Surrogate-model predictions

formula  theory  remark  interfacial work of separation [J/m²]
cubic HfO2 (111)/cubic SiC2N4 (111) interface  ML-estimated r2SCAN+rVV10  -  1.29
ZrSi2-type HfGe2 (021)/cubic LuPd (110) interface  ML-estimated r2SCAN+rVV10  -  2.4
fcc Ag (111)/MAX-phase Ti2GaN (0001) interface  ML-estimated r2SCAN+rVV10  -  3.68
tetragonal TaO2 (100)/NiAs-type RhTe (10-10) interface  ML-estimated r2SCAN+rVV10  -  0.29
fcc Rh (100)/rhombohedral Ti5Al2C3 (0001) interface  ML-estimated r2SCAN+rVV10  -  6.3
orthorhombic Cr3C2 (001)/hexagonal Ru (10-11) interface  ML-estimated r2SCAN+rVV10  -  5.48
α-Ga (001)/tetragonal Rb2HgO2 (101) interface  ML-estimated r2SCAN+rVV10  this method failed a lab check: work of separation  0.71
I4/mmm WSi2(110) on Pm-3m FeCo(110)  ML-estimated r2SCAN+rVV10  -  4.48
Fm-3m Cs2TeBr6(111) on Cmcm La3TaO7(110)  ML-estimated r2SCAN+rVV10  -  0.44
NaTl-type LiGa (111)/hexagonal LaCu2 (10-10) interface  ML-estimated r2SCAN+rVV10  -  1.84
Im-3m Ra(100) on Pm-3m NdHg(110)  ML-estimated r2SCAN+rVV10  -  0.97
tetragonal NbPd3 (001)/tetragonal SnO (001) interface  ML-estimated r2SCAN+rVV10  this method failed a lab check: work of separation  1.87
orthorhombic Pd3Te2 (110)/fcc Cu (111) interface  ML-estimated r2SCAN+rVV10  -  2.32
Fm-3m Co(100) on P4/mmm MnAl(001)  ML-estimated r2SCAN+rVV10  -  4.52
β′-NbRu (101)/fcc Ag (111) interface  ML-estimated r2SCAN+rVV10  -  2.88
film of Sr (111) on LaOCl (001)  ML-estimated r2SCAN+rVV10  this method failed a lab check: a work of adhesion's change between two substrates  0.39
B2 TiTc (110)/C49 ZrSi2 (001) interface  ML-estimated r2SCAN+rVV10  -  4
TaN (10-10) [P-62m]/orthorhombic Pt3Ge2 (101) interface  ML-estimated r2SCAN+rVV10  -  3.1
Pm-3n Mo3Ge(110) on P42/nmc HfO2(001)  ML-estimated r2SCAN+rVV10  this method failed a lab check: work of separation  2.05
film of K (110) on BaWO4 (101)  ML-estimated r2SCAN+rVV10  this method failed a lab check: a work of adhesion's change between two substrates  0.63
film of Tl (0001) on Ta2Si (112)  ML-estimated r2SCAN+rVV10  this method has passed no lab check, and failed one on pairs that react  1.76
rhombohedral CaPtF6 (01-12)/orthorhombic Ag2SeO4 (001) interface  ML-estimated r2SCAN+rVV10  -  0.61
cubic HfB12 (100)/rhombohedral BaTiF6 (10-10) interface  ML-estimated r2SCAN+rVV10  this method failed a lab check: work of separation  0.81
I-42d MgGeAs2(001) on I4/mmm Ca4As2O(101)  ML-estimated r2SCAN+rVV10  -  1.1
tetragonal Pd4S (001)/cementite-type Cr3C (011) interface  ML-estimated r2SCAN+rVV10  -  4.45
C15 MgCu2 (110)/tetragonal Mo5Ge3 (110) interface  ML-estimated r2SCAN+rVV10  -  3.27
fcc Ag (100)/orthorhombic YSi (111) interface  ML-estimated r2SCAN+rVV10  -  1.92
orthorhombic SrSn (010)/cubic LaZn (100) interface  ML-estimated r2SCAN+rVV10  -  1.1
I-43d Cu15Si4(100) on Pm-3m HfRu(100)  ML-estimated r2SCAN+rVV10  -  4.05
monoclinic Nb2Se (001)/bcc Li (100) interface  ML-estimated r2SCAN+rVV10  -  1.2
rock-salt LaBi (100)/trirutile MgSb2O6 (100) interface  ML-estimated r2SCAN+rVV10  this method failed a lab check: work of separation  1.68
body-centered tetragonal In (001)/tetragonal Ba2SnO4 (001) interface  ML-estimated r2SCAN+rVV10  this method failed a lab check: work of separation  0.63